Estimated by a model fitted to DFT

- bixbyite In2O3, Re on the In sublattice with a single Nb atom replacing In as its nearest neighbour: ML-predicted HSE06 (remark: shallow levels aren't counted) +5/+4 ionization level above the VBM 1.35 eV
- zinc-blende GaAs [F-43m], 1NN complex of Zr on the Ga sublattice with the N_As substitutional defect: ML-predicted HSE06 (remark: shallow levels aren't counted) thermodynamic +1/0 level above the valence band 1.2 eV
- HfSiO4 [I41/amd], W on Hf's site next to interstitial vanadium (V, which isn't a vacancy): estimated HSE06 (remark: shallow levels aren't counted) (−2/−3) CTL above the VBM 6.04 eV
- monoclinic ZrO2, single B atom replacing Zr in the first coordination shell of the Zr vacancy: estimated HSE06 (remark: shallow levels aren't counted) thermodynamic -1/-3 level above the valence band 2.02 eV